Approximate values from a learned model for possibly hypothetical materials (not simulated directly).

[ML-r²SCAN] GeNi8Si7 in P-1, Ge–Si antisite pair, charge: 0: defect formation energy E_form of a closely spaced antisite pair = 0.0 eV
[ML-r2SCAN+rVV10 with HSE06 band edges] Bi(0001)/Si3N4(0001) (α-silicon nitride structure) interface: barrier height ΦBn = 4.0 eV
[ML-r²SCAN] HfKO5P in C2/c: bulk modulus = 83 GPa
[ML-r²SCAN] Eu3TcO6 in R-3, (21-34) surface: surface energy γ = 1.0 J/m²
[ML-RPBE] GaSi5Ta3 in Fmm2, (111) face: RPBE adsorption energy of C = 2.0 eV
[ML-HSE] Cu2ZnGeSe2S2 in Pmn21, Ni on Zn's site (remark: further charges may be stable): acceptor ionization energy (-1/0) = 1.0 eV
[ML-HSE] AgIn5Te8 in P-42m, In_Te defect (remark: further charges may be stable): charge-state transition level (0/+1) referenced to the VBM = 0.8 eV
[ML-r²SCAN] Ba3LaO12Ta3 in P-1: hole eff. mass = 7 m₀